Machine-learning estimates, not calculations

Calculations on mobile interstitial P in charge state +5 in cuprite Cu2O with surrogate r2SCAN yield a diffusion barrier of 1.81 eV.
Calculations on diffusing Mn interstitials in the 0 charge state in rutile GeO2 with ML-predicted r2SCAN yield a migration barrier of 0.35 eV.